compound; space group; functional; ΔHf [eV per atom]
SiTeS; Pnnn; ML-r²SCANh; -0.40
Ba2Ca3Sn4; P2_1/c; ML-r2SCAN; -0.78